These calculated values have been blurred a little, so none is exact.

With the approximate DFT-r2SCAN functional, the energy change on moving the impurity from the main interface site to a substitutional site in the first germanium atomic layer for As in place of Ge or Si at the interface of Ge on Si0.25Ge0.75(001) (1.59×10¹⁴ per cm²) (remark: the alloy is an ordered stand-in) works out to -0.04 eV.
According to approximate DFT-r2SCAN, the Gibbs free energy of grain boundary segregation for Au alloyed with Bi (T = 750 K) equals about -0.5 eV.
Checked the approximate DFT-HSE06 dopant energy at the interface relative to that in bulk GaAs for a substitutional Te impurity (As or P site) at the In0.5Ga0.5P/GaAs(001) interface (impurity sheet density 1.56×10¹⁴ cm⁻²) and got about 0.1 eV.
For the Schottky barrier Φn of the HfSiO4(100) (zircon structure)/Sn(100) interface, approximate r²SCAN+rVV10 with HSE06 band edges yields 2.45 eV.
